Output of a DFT surrogate for materials that may not exist (not first-principles results).

ML-RPBE gives the (001) surface of ZrPdAu5 (P4/mmm) a *OH adsorption energy ΔE from RPBE of 0.80 eV.